(11-24) F7MoV2 surface [#194] | ML-r2SCAN+U | IP: 4.66 eV
monolayer α-In2Se3 (octahedral In down) supported on PtTe | ML-r2SCAN+rVV10 with HSE06 band edges (remark: this method failed a lab check) | n-type barrier height: -0.22 eV
In2SnO5 [P-1], O migration by the vacancy mechanism, charge: -2, path: the easiest | ML-r2SCAN on a learned potential's paths | diffusion energy barrier: 0.87 eV
Ga2Hf2In7Mg12Sr2 [#215] | ML-r²SCAN | intraband plasma frequency: 2.75 eV
Ba5Fe5O14 [C2] | ML-r2SCAN+U | hole mass: 9.5 m₀
amorphous SiO2/HfO2 with an oxide layer of 50% Mg and 50% Gd, at 10.9×10¹⁴ cations/cm² | ML-r²SCAN (remark: a learned potential made the glass; this method failed a lab check; the HfO2 is largely crystalline) | ΔV_T: -0.399 V
Al9BO18RaZr [#176] | ML-r²SCAN | incompressibility: 204 GPa
Cu9Ni3Sc2Zn12Zr6 [#166] | ML-r²SCAN | intraband plasma frequency: 2.83 eV
BSe2O5F [C2/m], at 300 K | ML-r²SCAN | lattice thermal conductivity κ_l in the absence of isotopic disorder: 1.86 W/mK
amorphous Sb46Al36Mg18 oxynitride with 20% N | an ML model of a learned potential | density ρ: 4.29 g cm⁻³
Ca2O16Ti7 [#148], calcium vacancy diffusion, ion charge: 2, path: the easiest | ML-HSE06 on a learned potential's paths | diffusion energy barrier: 1.16 eV
BaCuO6Te2 [#14] | ML-r²SCAN | hole mass: 9.8 m₀
(01-1) Au3O56P20Sb surface [#2] | ML-r2SCAN+rVV10 | surface energy γ: 0.31 J/m^2
ZrAl3/β-Ga2O3(001) interface | ML-r2SCAN with HSE06 band edges (remark: this method failed a lab check) | n-type barrier height: -0.08 eV
(21-30) Ir2Zr surface [#194] | ML-r²SCAN | work function: 4.28 eV
Cu2GeS3TeZn [#8], interstitial copper diffusion, ion charge: 1, path: the easiest | ML-HSE06 on a learned potential's paths | diffusion energy barrier: 0.18 eV
Cs2SiTe4 [C2/m], Te vacancy | ML-DD-RSH-CAM (remark: further charges may be stable) | E(0/+1) - E_VBM: 0.54 eV
amorphous Ti10Se78Te12 | ML-r²SCAN (remark: a learned potential made the glass) | ε(0): 13.6
CoF13LiMn2Zr [#11] | ML-r2SCAN+U and HSE06 | clamped-ion dielectric permittivity ε(∞): 2.42
O6SbSrV [#163] | ML-r²SCAN | static relative permittivity: 19.3
interface of NaSbO3 with Bi0.5La0.5GaO3, (001) orientation, at the in-plane lattice constant of SrHf0.25Ti0.75O3 | an ML model of a dielectric-dependent hybrid+SOC (remark: this method failed a lab check) | VBO (NaSbO3 relative to La0.5Bi0.5GaO3): -1.32 eV
Ho5In4Sc5Te4 [#123] | ML-r²SCAN | bulk resistivity at room temperature: 51 μΩ cm
CaS(100) (Fm-3m)/Y2Si2O7(110) (C2/m) heterointerface | ML-r2SCAN+rVV10 with HSE06 band edges | VBO (CaS relative to Y2Si2O7): 2.32 eV
Mg2O4Ti [#91], nitrogen at the oxygen position (N_O) | ML-HSE (remark: further charges may be stable) | E(0/+1) - E_VBM: 1.80 eV